crystal	symmetry	case	functional	remark	result
Pt(Cd) alloy at 600 K	-	-	ML-r²SCAN	-	GB segregation free energy -0.20 eV
AsCuNi2O6	R3	-	ML-r2SCAN+U	-	conduction-band effective mass 9.0 mₑ
Ge4MoPd5	P4/mmm	-	ML-r²SCAN	-	estimated band gap 0.00 eV
NiRuTa2	P4mm	-	ML-r²SCAN	-	plasma frequency 4.00 eV
Cr2Ir2Ni(001)	C2/m	-	ML-r²SCAN	-	vacuum work function 4.69 eV
BiMg30O32	Pmm2	(001) surface	ML-r²SCAN	-	ionisation energy 3.88 eV
BaAlO3F·2H2O	P-1	-	ML-r2SCAN+rVV10	-	conduction-band effective mass 0.51 mₑ
amorphous Te0.62P0.21W0.17O2.27	-	-	ML-r2SCAN+rVV10	a learned potential made the glass	energy of formation ΔEf -1.57 eV per atom
Cs2Ge3Si4Zn	P2_1	-	ML-r2SCAN+rVV10	-	average linear thermal expansion coefficient at 300 K 12.9 ppm/°C
CaO8SnV2	C2/m	O interstitial (O_i)	ML-HSE06	further charges may be stable	E(0/−) - E_VBM 3.18 eV
ordered Na0.25Li0.75TbGeO4	P2	-	ML-r²SCAN	-	conduction-band effective mass 0.51 mₑ
amorphous Al53Sr29Zr13Ni5 oxynitride with 49% N	-	-	ML-r2SCAN+rVV10	a learned potential made the glass	Young modulus 111 GPa